Sr(001) on La2SiO5(−101)
functional: ML-r2SCAN+rVV10
metal–substrate distance: 1.84 Å